Surrogate-model predictions

With ML-r2SCAN, we obtain for Te migration by the vacancy mechanism in NiSi2 in Fm-3m (fluorite-type, on Si's site, paired with a vacancy of Si) a migration barrier of 1.97 eV.

Calculations on interstitial Ga [+3] in YF3 in Pnma (orthorhombic) with surrogate r2SCAN yield an energy barrier for diffusion (excluding formation) of 1.66 eV.

With ML-predicted r2SCAN, we obtain for Ni_int with charge +3 in TiO2 (anatase) a migration barrier of 0.82 eV.

With surrogate r2SCAN, we obtain for F migration by the interstitial mechanism in GaP in F-43m (zinc-blende, charge +1) an activation energy for migration of 1.51 eV.

Calculations on N on O moving with a neighbouring V_O carrying total charge +3 in β-Ga2O3 with surrogate r2SCAN yield a kinetic barrier to long-range diffusion of 1.98 eV.

With estimated HSE06, we obtain for As substituting C and migrating via a C vacancy in charge state 0 in 3C-SiC a migration enthalpy of 4.67 eV.

With ML-predicted r2SCAN, we obtain for mobile interstitial Ar carrying total charge 0 in AlN (wurtzite) a diffusion barrier of 0.88 eV.

Calculations on Zr migration by the interstitial mechanism in ZnS in F-43m (zinc-blende, charge +1) with estimated r2SCAN yield a diffusion barrier of 1.27 eV.